Learned estimates of DFT results for known or invented materials (not simulated directly).

AsRh<sub>4</sub>Br<sub>2</sub> in No. 164, (10-12) surface plane | ML-r2SCAN+D4 | surface energy: 0.64 J/m2